KZr6In2C8Se4 in I4/mmm
functional: ML-r2SCAN+rVV10
shear modulus μ: 45.8 GPa